Surrogate-model predictions for materials that may not exist (not first-principles results).

With ML-HSE06, we obtain for MgS₂Sn [Pm] an estimated VBM–CBM gap of 1.15 eV.
With ML-r²SCAN, we obtain for amorphous scandium lanthanum tellurium titanium oxide (Sc₀.₅₇La₀.₂₇Te₀.₁₁Ti₀.₀₅O₁.₅₈) (remark: a learned potential made the glass) an energy of formation per atom of -3.24 eV atom⁻¹.